Machine-learning estimates for real and hypothetical materials (not calculations):

junction between LaScO3 and BaSnO3, strained to La0.5Bi0.5ScO3 (001) | an ML model of a dielectric-dependent hybrid + spin-orbit coupling (remark: this method failed a lab check) | CBO (second layer − the first layer): -3.39 eV
Cu3Au(111) on a BaSO4(001) substrate | ML-r2SCAN+rVV10 with HSE06 band edges | n-SBH: 4.31 eV
Rb2ZnAsH (P-1, #2) | ML-r2SCAN+rVV10 | effective mass of electrons: 0.35 m_e
Al(111) on a Ti5Si3(10−10) substrate | ML-r2SCAN+rVV10 (remark: this method failed a lab check) | work of separation W_sep: 2.74 J m-2
junction between In0.0625Al0.5Ga0.4375As and GaP0.5Sb0.5, strained to AlAs0.875Sb0.125 (001) | ML-HSE06 + spin-orbit coupling (remark: this method failed a lab check) | CBO (second layer − the first layer): 0.09 eV
Ba0.5Sr0.5TiO3/CaZrO3 on PbSn0.5Ti0.5O3(001) | an ML model of a dielectric-dependent hybrid + spin-orbit coupling (remark: this method failed a lab check) | CBO (second layer − the first layer): 2.11 eV
Hf (P4132, #213), single gallium impurity atom | ML-r²SCAN | E_sol relative to the pure solute element: -0.67 eV
Pnnm Pd2B(110) on C2/m Gd3BiO3(100) | ML-r2SCAN+rVV10 (remark: this method failed a lab check) | work of separation W_sep: 1.75 J m-2
LiAu3Hf2O6 (C2/m, #12), (40-1) surface | ML-r²SCAN | E_surf: 0.84 J m-2
Rb4In2S5 (P-1, #2) | ML-r2SCAN and r2SCAN+rVV10 | ε_inf: 3.70
K3Cu3P2 (R-3m, #166), (0001) surface | ML-r2SCAN+rVV10 | VBM depth below vacuum: 2.02 eV
Y2Ta6Cu3Mo2O25 (I41/a, #88) | ML-HSE06, on the structure from r2SCAN+U | ε_inf: 5.51